Estimated by a model fitted to DFT

Within estimated HSE, aluminum replacing carbon adjacent to beryllium replacing silicon in 4H-silicon carbide (remark: shallow levels aren't counted) is found to have a transition level above valence band (0/-1) of 1.32 eV.
O on C's site next to interstitial Be in C (Fd-3m) was studied in estimated HSE (remark: shallow levels aren't counted), where its transition level above valence band (+1/0) equals 2.1 eV.
Within surrogate HSE, boron replacing yttrium adjacent to zirconium replacing yttrium in C-type yttria is found to have a binding energy (positive if they attract) (between neutral defects) of 0.59 eV.
Within ML-r²SCAN, Al migration by the interstitial mechanism in HfZrO4 (Pc) (ordered ferroelectric, charge -1) is found to have a migration barrier of 1.49 eV.
Within ML-predicted r²SCAN, oxygen-vacancy-assisted migration of oxygen-site phosphorus in anatase titanium dioxide (+1 charge state) is found to have a migration barrier of 2.09 eV.
Te on Ge's site next to Te on Ge's site in diamond-cubic Ge (Fd-3m) was studied in ML-HSE, where its binding energy (positive if they attract) (Te_Ge(+2) + Te_Ge(+2) + 2 e⁻ → Te_Ge–Te_Ge(+2)) equals -0.13 eV.
Mn on Ga's site next to N on As's site in zinc-blende GaAs (F-43m) was studied in estimated HSE, where its binding energy (positive if they attract) (Mn_Ga(-1) + N_As(0) → Mn_Ga–N_As(-1)) equals 0.37 eV.
Within ML-HSE, carbon replacing oxygen adjacent to strontium replacing silicon in α-quartz silica (remark: shallow levels aren't counted) is found to have a transition level above valence band (+1/0) of 3.8 eV.
Carbon replacing nitrogen adjacent to silicon replacing nitrogen in wurtzite gallium nitride was studied in surrogate HSE (remark: shallow levels aren't counted), where its transition level above valence band (-1/-2) equals 2.26 eV.
Within surrogate HSE, B on Ga's site next to F on Sb's site in zinc-blende GaSb (F-43m) is found to have a binding energy (positive if they attract) (B_Ga(0) + F_Sb(+2) → B_Ga–F_Sb(+2)) of 0.14 eV.
Within ML-estimated r²SCAN, titanium-vacancy-assisted migration of titanium-site palladium in rock salt titanium carbide is found to have a migration barrier of 4.79 eV.
Chlorine replacing phosphorus adjacent to chromium in an interstitial position in zinc blende gallium phosphide (F-43m) was studied in surrogate HSE, where its binding energy (positive if they attract) (Cl_P(+2) + Cr_i(+1) → Cl_P–Cr_i(+3)) equals -0.63 eV.